Q: What does ML-r2SCAN with HSE06 band edges give for F on O's site in Sr2GeO4 (P21/c) (in the growth that favours it most) (remark: further charges may be stable)?
A: The formation energy with Fermi level in mid gap is 0.60 eV.

Q: What does ML-r2SCAN+rVV10 with HSE06 band edges give for Al incorporated on the Zn sublattice in rhombohedral Zn4TeSe3 (No. 160) (in the growth that favours it most) (remark: further charges may be stable)?
A: The formation energy with Fermi level in mid gap is 0.14 eV.